Estimates, from a fitted model

Columns: ML-estimated band gap [electron-volts]; ML-estimated highest phonon frequency ω_max [cm⁻¹]
Nb3Ba2KO10 3.28, 866
Ca0.952Nb0.048O 3.99, 385
CuCeCsS3 1.61, 367
LiTiSi2O6 2.29, 1051
Ce1.2Pr0.8O3 (space group P-3m1) 2.33, 480
CoI3 1.85, 224
CsIn0.61W1.39O6 4.32, 991
PtNiO3 2.01, 645
Li21NaSb4O21 5.09, 730
HNaO3Te 4.12, 1576
MnCs2Ge3Se8 2.01, 331
Pb0.4Ca0.3Sr0.291Ba0.009MoO4 3.50, 895
Bi3Fe3Eu4Ba3O18 2.34, 669
ordered EuSe0.5S0.5 1.85, 184
Fe1.7Cu0.3N3 (space group R-3c) 0.68, 914
SbSe0.6O0.4Br 1.94, 504
Sr2Al3PrO8 5.87, 854
K0.25Na0.25GePb1.75S4 2.09, 419
Ag3In2Mg8GdSe14 2.19, 293
SrBBrO2 5.90, 1502
Nd2Se2CN2 2.56, 1633
Ba3ZnBi2.5B2.5PO14 3.36, 1306
GaNaS2 3.55, 386
ordered Mg0.75Cd0.25O 4.60, 519